README: all listed values are machine-learned estimates of what the stated method would give and should not be cited as calculations or measurements. Some random noise has been added.

Next is B occupying one Si site at the interface between Y2In and Si(111) (remark: an idealized interface), where estimated r2SCAN puts the segregation energy (energy change on moving the dopant from inside the semiconductor to its most stable interface site) at about -1.5 eV.
Estimated r2SCAN puts the segregation energy (minimum dopant energy over interface sites minus its energy within the semiconductor) for substitutional Al placed at the Mo3Ge-on-Ge(111) interface (remark: an idealized interface) at about -1.0 eV.
If you need the interface segregation energy for an extra S atom between lattice sites where HfN meets Si(110) (remark: an idealized interface), estimated r2SCAN gives -3.37 eV.
Applied to Ni2B on Si(001) with the Ru_i defect at the interface (remark: an idealized interface), estimated r2SCAN gives the interface segregation energy (lowest-energy interface site minus semiconductor bulk site) as about -2.20 eV.
The entry for the RhBi (relaxed from COD 9008914)/Si(001) interface with an extra Zn atom between lattice sites (remark: an idealized interface) records the estimated r2SCAN segregation energy per dopant atom as -1.6 eV.
Estimated r2SCAN | an extra Li atom between lattice sites at the buried interface of ScRu-covered Si(111) (remark: an idealized interface) | interfacial dopant segregation energy | -0.5 eV
The table lists the estimated r2SCAN best-site segregation energy (interface minus semiconductor interior) for In at a site normally held by Si at the boundary between Si(001) and a film of amorphous SiO1.22N0.52 (remark: an idealized interface; a learned potential made the glass) as 0.0 eV.
This section concerns the Cu_i defect at the interface between ScGe and Si(110) (remark: an idealized interface), whose segregation energy per dopant atom in estimated r2SCAN is -1.3 eV.
When an extra H atom between lattice sites at the interface of LaGe (relaxed from COD 7222537) on Si(110) (remark: an idealized interface) is treated with estimated r2SCAN, the segregation energy (minimum dopant energy over interface sites minus its energy within the semiconductor) is -1.71 eV.
Entry for an interstitial Cl atom at the interface that Ge(110) forms with GdSi (remark: an idealized interface): estimated r2SCAN segregation energy (dopant energy at the best interface site minus that inside the semiconductor) = about -5.2 eV.
At the estimated r2SCAN level, the segregation energy (best interface site versus semiconductor bulk, negative values favour pile-up) for a single Co interstitial at the buried interface of ZrMo2-covered Si(110) (remark: an idealized interface) is -3.82 eV.
